Predictions of a model fitted to DFT (not first-principles results).

We ran ML-r2SCAN+rVV10 on NbSe2(0001)/BaSnO3(110) and found that its minimum distance across the interface d_min is 2.75 angstrom.
We ran ML-HSE06 on CI2Lu2 [P-3m1, trigonal] and found that its estimated fundamental gap including spin–orbit effects is 0.75 eV.
When B2GeNi5 [I4/mcm, tetragonal] is calculated with ML-r2SCAN, the C11 is 340 GPa.
We ran ML-r2SCAN on CaMnTiLa3 [Cmcm] and found that its mass density is 4.82 g/cm^3.